Neural-network predictions for known or invented materials

Calculations on a (1 0 0)-oriented ordered Hf0.5Zr0.5TiTaAl2 surface (Cmcm) with ML-PBEsol yield a specific surface energy of 2.23 J/m^2.
With ML-HSE06, we obtain for Cr3LaMg2Se10Sn (P-1) a high-frequency dielectric constant of 8.9.